Estimated by a model fitted to DFT

R-3 Ba2BiSbO6(10-14) on I-42d CdSnAs2(110) by ML-estimated r²SCAN+rVV10 => work of separation 0.67 J/m²
orthorhombic CsPbBr<sub>3</sub>(010)/KMgF<sub>3</sub>(110) by ML-estimated r²SCAN+rVV10 => work of separation 0.41 J/m²
ScSi(111)/Os(10-11) by ML-estimated r²SCAN+rVV10 => work of separation 5.16 J/m²
PrB<sub>6</sub>(111)/Ni<sub>3</sub>C(01-12) by ML-estimated r²SCAN+rVV10 => work of separation 3.16 J/m²
Re(10-10)/α-W(100) by ML-estimated r²SCAN+rVV10 => work of separation 5.66 J/m²
P42/mnm TaO2(110) on P63/mmc Er(10-10) by ML-estimated r²SCAN+rVV10 => work of separation 3.51 J/m²
Pt(111)/RbLuO<sub>2</sub>(10-14) by ML-estimated r²SCAN+rVV10 (remark: this method failed a lab check: work of separation) => work of separation 1.16 J/m²
Cd(10-10)/FeSn(0001) by ML-estimated r²SCAN+rVV10 => work of separation 1.86 J/m²
Y<sub>3</sub>Ge<sub>5</sub>(011)/PtP<sub>2</sub>(100) by ML-estimated r²SCAN+rVV10 (remark: this method failed a lab check: work of separation) => work of separation 1.91 J/m²
P63/mmc Tl(10-10) on I4/mcm Hf2Ge(101) by ML-estimated r²SCAN+rVV10 => work of separation 1.65 J/m²
NiAl(110) bonded to LiYF<sub>4</sub>(112) by ML-estimated r²SCAN+rVV10 (remark: this method failed a lab check: a work of adhesion's change between two substrates) => work of separation 0.48 J/m²
Pm-3n W(110) on P-4m2 InGaAs2(112) [zincblende (110)] by ML-estimated r²SCAN+rVV10 (remark: this method failed a lab check: work of separation) => work of separation 2.88 J/m²
V<sub>8</sub>N(100)/cubic NbN(100) by ML-estimated r²SCAN+rVV10 => work of separation 3.96 J/m²
NiB(010)/Li<sub>3</sub>TaO<sub>4</sub>(001) by ML-estimated r²SCAN+rVV10 (remark: this method failed a lab check: work of separation) => work of separation 1.6 J/m²
Mo(110) bonded to β-gallia-structured Ga<sub>2</sub>O<sub>3</sub>(010) by ML-estimated r²SCAN+rVV10 (remark: this method failed a lab check: a work of adhesion's change between two substrates) => work of separation 2.96 J/m²
PdTe<sub>2</sub>(0001)/CrB(010) by ML-estimated r²SCAN+rVV10 => work of separation 2.49 J/m²
Pmmn Cu3Sn(001) on P42/mnm MnO2(101) by ML-estimated r²SCAN+rVV10 (remark: this method failed a lab check: work of separation) => work of separation 1.6 J/m²
Ac(111)/TlSbTe<sub>2</sub>(0001) by ML-estimated r²SCAN+rVV10 (remark: this method failed a lab check: work of separation) => work of separation 1.28 J/m²
hexagonal NbN(10-12)/InSe(0001) [P-6m2] by ML-estimated r²SCAN+rVV10 (remark: this method failed a lab check: work of separation) => work of separation 2.03 J/m²
Pd<sub>3</sub>Te<sub>2</sub>(010)/CuScO<sub>2</sub>(11-20) by ML-estimated r²SCAN+rVV10 (remark: this method failed a lab check: work of separation) => work of separation 0.94 J/m²
TiGa<sub>3</sub>(112)/TbHg(100) by ML-estimated r²SCAN+rVV10 => work of separation 2.75 J/m²
ScPt<sub>3</sub>(110)/CuS<sub>2</sub>(110) by ML-estimated r²SCAN+rVV10 => work of separation 2.54 J/m²
Mg<sub>4</sub>Nb<sub>2</sub>O<sub>9</sub>(0001)/PrN(100) by ML-estimated r²SCAN+rVV10 => work of separation 1.23 J/m²
Ba<sub>2</sub>ZrS<sub>4</sub>(001)/tetragonal ZrO<sub>2</sub>(100) by ML-estimated r²SCAN+rVV10 => work of separation 0.68 J/m²
Cu<sub>3</sub>TaTe<sub>4</sub>(100)/Ba<sub>2</sub>SnO<sub>4</sub>(001) by ML-estimated r²SCAN+rVV10 => work of separation 0.76 J/m²
Fd-3m YPt2(111) on C2/m Nb6C5(021) by ML-estimated r²SCAN+rVV10 => work of separation 3.74 J/m²
LaCuO<sub>3</sub>(01-12)/NaNO<sub>3</sub>(10-14) by ML-estimated r²SCAN+rVV10 (remark: this method failed a lab check: work of separation) => work of separation 0.82 J/m²
P42/mnm RuIn3(101) on Pm-3m KMgH3(110) by ML-estimated r²SCAN+rVV10 => work of separation 1.23 J/m²
Re(0001) bonded to diamond-structured C(111) by ML-estimated r²SCAN+rVV10 (remark: this method failed its lab check) => work of separation 2.68 J/m²
Ni(111)/AlSb(110) by ML-estimated r²SCAN+rVV10 (remark: this method failed a lab check: work of separation) => work of separation 2.26 J/m²
ZnAl<sub>2</sub>S<sub>4</sub>(111)/Ca<sub>2</sub>GeO<sub>4</sub>(101) by ML-estimated r²SCAN+rVV10 => work of separation 1.95 J/m²
ZrGe(001)/hexagonal Co(10-11) by ML-estimated r²SCAN+rVV10 => work of separation 2.99 J/m²